All values below are estimates from a machine-learned model of what the named method would give, not calculations or measurements. Some random noise has been added.

The ML-r²SCAN prediction for the relaxed interfacial work of separation of gallium(010) on tungsten disilicide (001) with a sheet density of 2.2e14 P atoms per cm² between them (remark: not checked against measurements) is 1.35 J/m2.
If ML-r2SCAN+rVV10 is used for the nickel(111)/tetragonal zirconia-structured zirconia(101) junction incorporating H at 13.2 atoms per nm² (remark: this method failed a lab check: a work of adhesion's change between two substrates), the resulting relaxed separation work (lower of the values for leaving the impurity on the film or on the substrate) is about 0.5 J/m2.
For the CuAu(101)/tantalum disilicide (11-21) interface after the addition of F impurities at 6.1e14 cm⁻² (remark: not checked against measurements), the ML-r²SCAN relaxed separation work (lower of the values for leaving the impurity on the film or on the substrate) is about 0.9 J/m2.
ML-r2SCAN+rVV10 predicts the work of separation (relaxed, with the impurity staying on whichever surface gives the lower energy) for the copper(001)/α-cristobalite-structured silica(101) interface with 11.0 C atoms per square nanometre (remark: this method failed a lab check: a work of adhesion's change between two substrates) to be 0.3 J/m2.
ML-r²SCAN | rhodium(111) on rutile-structured titanium dioxide (101) with 4.0e14 atoms/cm² of B between them (remark: not checked against measurements) | relaxed work of separation (cost per unit area of detaching the film, with the impurity on the more favourable face) | 1.38 J/m2
Density functional theory with ML-r²SCAN puts the impurity-modified work of separation for lead(001) on N-terminated Ti3AlN(001) with B at a coverage of 2/3 ML between them (remark: not checked against measurements) at about 0.9 J/m2.
Entry for rhodium(111) in contact with zinc oxide (10-10) across an interface containing S at 9.9 atoms per nm² (remark: not checked against measurements): ML-r²SCAN separation energy per unit area (after relaxation, impurity kept on the side that minimizes the energy) = about 0.3 J/m2.
The ML-r²SCAN result for the work of separation of a film of iridium(001) on lithium fluoride (110) with a sheet density of 3.0e14 O atoms per cm² at the interface (remark: not checked against measurements) is about 0.2 J/m2.
Next is the nickel monoaluminide (110)/B-terminated zirconium diboride (0001) boundary decorated with 4.6 C atoms per square nanometre (remark: not checked against measurements), where ML-r²SCAN puts the relaxed work of adhesion at about 2.11 J/m2.
